Machine-learning estimates for known or invented materials.

ML-r²SCAN predicts that Cs2Ni3AuGa4 (space group P-4m2) has a Young's modulus of 31.2 GPa.